Estimated by a model fitted to DFT

[surrogate r2SCAN+rVV10] film of cubic germanium(110) on antifluorite magnesium silicide (111): work per unit area to separate the interface into two free surfaces = 1.06 J/m2
[surrogate r2SCAN+rVV10] film of hexagonal beryllium(0001) on cubic cadmium telluride (111)A (remark: this method failed a lab check: work of separation): work per unit area to separate the interface into two free surfaces = 0.61 J/m2
[surrogate r2SCAN+rVV10] molybdenum dioxide (100)/strontium(111) interface (remark: this method has passed no lab check, and failed one on pairs that react): reversible work per unit area to separate the interface into two free surfaces = 2.13 J/m2
[surrogate r2SCAN+rVV10] film of bcc molybdenum(111) on orthorhombic Y3TaO7(110) (remark: this method failed a lab check: work of separation): work per unit area to separate the interface into two free surfaces = 1.94 J/m2
[surrogate r2SCAN+rVV10] film of CsCl-type SmRh(110) on D022 NbGa3(101): work per unit area to separate the interface into two free surfaces = 2.94 J/m2
[surrogate r2SCAN+rVV10] P6/mmm SrPd5(10-10) on Pm-3m SrHg(100): work per unit area to separate the interface into two free surfaces = 2.97 J/m2
[surrogate r2SCAN+rVV10] film of monoclinic niobium triselenide (001) on fluorite-type mercuric fluoride (110) (remark: this method failed a lab check: work of separation): work per unit area to separate the interface into two free surfaces = 1.01 J/m2
[surrogate r2SCAN+rVV10] film of orthorhombic CaAg(010) on orthorhombic ruthenium diboride (100): work per unit area to separate the interface into two free surfaces = 2.8 J/m2
[surrogate r2SCAN+rVV10] film of cubic SrHg(110) on cubic YNiBi(110) (remark: this method failed a lab check: work of separation): work per unit area to separate the interface into two free surfaces = 1.43 J/m2
[surrogate r2SCAN+rVV10] film of paraelectric barium aluminate (0001) on rhombohedral MgAl2Se4(0001): work per unit area to separate the interface into two free surfaces = 0.3 J/m2
[surrogate r2SCAN+rVV10] film of tantalum nitride (10-11) (P-6m2) on hexagonal hafnium diboride (0001): work per unit area to separate the interface into two free surfaces = 5.03 J/m2
[surrogate r2SCAN+rVV10] film of trigonal platinum diselenide (0001) on orthorhombic yttrium monosilicide (010): work per unit area to separate the interface into two free surfaces = 1.48 J/m2